## P4mm PbTiO₃(210) contacted by P2₁/m Ir₄Si₅(001)
ML-r2SCAN+rVV10 with HSE06 band edges results
remark: this method failed a lab check
Schottky barrier Φp: 2.47 eV

## P6₃/m Ba₄Ta₂O₉(0001) contacted by P-3m1 TiSe₂(0001)
ML-r2SCAN+rVV10 with HSE06 band edges results
remark: this method failed a lab check
Schottky barrier Φp: 0.73 eV